Estimated by a model fitted to DFT

{"formula": "B2 NdCd (100)/CsCl-type TiRe (111)", "xc": "ML-predicted r2SCAN+rVV10", "work of separation [J/m^2]": 3.7}